Estimated by a model fitted to DFT

{"formula": "hafnia (HfO2)", "sg": "Pca2_1", "case": "vacancy-mediated Ba diffusion on the Hf sublattice, polar orthorhombic, 6- charge state", "xc": "ML-HSE06", "migration barrier [eV]": 3.11}
{"formula": "4H-silicon carbide", "sg": "P6_3mc", "case": "nearest-neighbor C_i–Bi_C pair", "xc": "estimated HSE06", "binding energy (positive if they attract) (Bi_C(-1) + C_i(0) → Bi_C–C_i(-1)) [eV]": 1.89}